Approximate values from a learned model for known or invented materials:

Within ML-r2SCAN, a pair of Sn_P and P_Sn antisite defects in orthorhombic SnP2N4 [Pna2_1, orthorhombic] (charge: 0) is found to have an energy to exchange two nearby atoms of 4.13 eV.
cubic LiSc5Se8 [F-43m, cubic] was studied in ML-DD-r2SCANH with spin-orbit coupling, where its estimated band gap equals 2.62 eV.
Within ML-r2SCAN, the (010) surface of ZnSnN2 [P21/c] (from the bulk band edges) is found to have an ionization potential of 5.54 eV.
nickel (001) on top of titanium disilicide (001) (C54 type) was studied in ML-r2SCAN+rVV10 (remark: this method failed a lab check), where its work of separation equals 4.73 J/m².